1. (010) Ag5Ba2Mg5 surface (Pmmm, no. 47): ML-r2SCAN vacuum work function 2.98 eV
2. Nb2CS2/single-layer Bi2Se3: ML-r2SCAN+rVV10 with HSE06 band edges (remark: this method failed a lab check) φBn 0.17 eV
3. B12Ba4Mg2Ta2Ti (Cm, no. 8): ML-r2SCAN formation enthalpy -0.39 eV per atom
4. MgSe/Al0.5In0.5As (substrate: GaP0.3125Sb0.6875(110)): ML-HSE06 + spin-orbit coupling (remark: this method failed a lab check) conduction-band edge of In0.5Al0.5As above that of MgSe -0.46 eV
5. W solute in Pt at 550 K: ML-r2SCAN GB segregation free energy -0.04 eV
6. KNbO3/K0.5Ag0.5Nb0.75Sb0.25O3 on SrHf0.25Ti0.75O3(001): an ML model of a dielectric-dependent hybrid + spin-orbit coupling (remark: this method failed a lab check) valence-band edge of KNbO3 above that of K0.5Ag0.5Nb0.75Sb0.25O3 -0.12 eV
7. (10-12) Cd6Lu3Na3SiSnTe15 surface (P-3m1, no. 164), from the bulk band edges: ML-HSE06 E_vac − E_VBM 4.85 eV
8. Zr (P6_3/mmc, no. 194), dilute Ag impurity: ML-r2SCAN solution energy E_sol (elemental solute reference) 0.29 eV
9. amorphous Ge10Ag6Te62Se22: ML-r2SCAN+rVV10 (remark: a learned potential made the glass) formation energy per atom 0.05 eV per atom
10. Pd3Te2(010) on a Mo2N(001) substrate: ML-r2SCAN+rVV10 (remark: this method failed a lab check) W_sep 2.42 J/m^2
11. Ge4Nb2Ta3 (P2_1/c, no. 14), point defect v_Ta (q = 0), tantalum-rich environment: ML-r2SCAN E_f 0.69 eV
12. MnCo2B (Pnma), Co and Mn on each other's sites, charge: 0: ML-r2SCAN formation energy of a pair of neighbouring anti-site defects 0.20 eV
13. AgIn2Mg4 (I4_1/amd, no. 141): ML-r2SCAN resistivity ρ at 300 K 12.2 μΩ cm
14. V(110) in contact with Ca-ended CaZrO3(010) (orthorhombic perovskite type): ML-r2SCAN+rVV10 with HSE06 band edges φBn 0.90 eV
15. O6SiSrTe (P-31c, no. 163): ML-r2SCAN direction-averaged phonon thermal conductivity of the isotopically pure crystal at 300 K from the Boltzmann transport equation with r2SCAN 10.8 W/(m·K)
16. (001) Mn3N3Ti surface (P4/mmm, no. 123): ML-PBEsol specific surface energy 1.26 J/m^2
17. Y2Rh3Ga9 (Cmcm): ML-PBEsol + spin-orbit coupling resistivity ρ at 300 K 36.7 μΩ cm
18. CdCl4Pb (P2/m, no. 10): ML-HSE06 predicted E_gap 4.26 eV
19. CeN4SrZr2 (Cmcm, no. 63): ML-r2SCAN formation enthalpy -1.67 eV per atom
20. (001) Ge2HfPt surface (P4/nmm, no. 129): ML-r2SCAN vacuum work function 4.71 eV
21. Rb3BAs2 (C2/c), B migration by the interstitial mechanism, charge: 3, path: the easiest: ML-r2SCAN+rVV10 on a learned potential's paths E_mig 0.65 eV
22. Sr2ZnOsO6 (I4/m), (110) surface: ML-r2SCAN specific surface energy 1.01 J/m^2
23. CuNi15Sb11Sr4 (Cmcm, no. 63): ML-r2SCAN bare plasma frequency ωpl 2.96 eV
24. Pd(111)/AgCu2PS4(110) Schottky contact, fit 4: ML-r2SCAN+rVV10 with HSE06 band edges (remark: this method failed a lab check) φBn 1.59 eV